1. Zr₂SnO₆ (space group P3̄1m): ML-r²SCAN shifted to the HSE06 gap birefringence at 589 nm 0.11
2. Cs₅FeGe₂O₈ (space group C2): ML-r²SCAN+U shifted to the HSE06 gap birefringence at 589 nm 0.04